Values estimated by a neural network for real and hypothetical materials (not simulated directly):

ML-r2SCAN+U gives Fe$_3$Al$_4$ScAc$_8$O$_{24}$ (P2$_1$, no. 4) an equivalent Debye temperature for the first phonon frequency moment of 633 K.
ML-r²SCAN predicts that PdMnF6 (P-1) has a C11 of 54 GPa.